1. Ca3MoB3 (space group R-3): ML-DFT-r2SCAN estimated band-gap energy 0.00 eV
2. ZnCd$_2$F$_6$ (space group #136): ML-r²SCAN+U and HSE06 ε(0) 6.9
3. CdSmCsTe$_3$ (space group #63), (010) surface: an ML model of the study of adsorption in HSE06 (starting from r²SCAN+rVV10's structures) E$_{ads}$(S) from HSE06 0.75 eV
4. amorphous Te23Se77: ML-DFT-r2SCAN (remark: a learned potential made the glass) static k value 14.8
5. Ga$_3$V$_2$ (space group #12), vacancy-mediated Ga self-diffusion, path: the easiest: ML-r²SCAN+rVV10 on a learned potential's paths migration energy barrier 0.50 eV
6. MgHfZr (space group I4mm), (001) surface: ML-DFT-r2SCAN surface energy σ 1.12 J m-2
7. Ba3Ge6O12N2 (space group P-3): ML-DFT-r2SCAN α$_V$/3 at room temperature 9.4 ppm/°C
8. monolayer MoS$_2$ in contact with Sb (01$\bar{1}$2): ML-r²SCAN+rVV10 with HSE06 band edges (remark: this method failed a lab check) barrier height Φ$_{Bn}$ 0.33 eV
9. Ba$_{0.5}$Sr$_{0.5}$Zr$_{0.25}$Hf$_{0.75}$O$_3$/Ba$_x$Pb$_{1-x}$HfO$_3$ (x = 0.5) on BiScO$_3$(001): an ML model of a dielectric-dependent hybrid + spin-orbit coupling (remark: this method failed a lab check) conduction band offset E$_c$(second layer) − E$_c$(first layer) -0.86 eV
10. amorphous La58Al42 oxynitride with 18% N: ML-DFT-r2SCAN (remark: a learned potential made the glass) static k value 20.2
11. Aea2 Si2CN4(100) on C2/c Y2MoO6(010): ML-r²SCAN+rVV10 with HSE06 band edges valence band offset E$_v$(film) − E$_v$(substrate) 0.84 eV
12. SrMn3PtC2O12 (space group P1): ML-r²SCAN+U and HSE06 ε(0) 12.3
13. In$_{0.5625}$Al$_{0.125}$Ga$_{0.3125}$As/In$_{0.5}$Al$_{0.0625}$Ga$_{0.4375}$As on GaSb(001): ML-HSE06 + spin-orbit coupling (remark: this method failed a lab check) conduction band offset E$_c$(second layer) − E$_c$(first layer) -0.02 eV
14. Hf$_3$CSb (space group #221): ML-DFT-r2SCAN plasma frequency 4.61 eV
15. Au$_2$Pd$_3$Ge (space group #14), (011) surface: ML-DFT-r2SCAN energy of oxygen adsorption with the regularized-restored SCAN (r²SCAN) functional 1.68 eV
16. ZrY$_2$S$_5$ (space group #63): ML-r²SCAN+rVV10 G 23.5 GPa